Machine-learning estimates, not calculations

Task: estimate the ML-predicted r2SCAN meta-GGA result for S migration by the interstitial mechanism in AlAs [F-43m] (zinc-blende, charge -2).
Answer: migration barrier 1.25 eV